A fitted model's guesses for real and hypothetical materials (not first-principles results).

With ML-DD-RSH-CAM, we obtain for a F atom occupying an O lattice site in orthorhombic yttrium(III) oxide (Y2O3) (Fdd2, #43) (remark: further charges may be stable) an E(0/+) - E_VBM of 6.15 eV.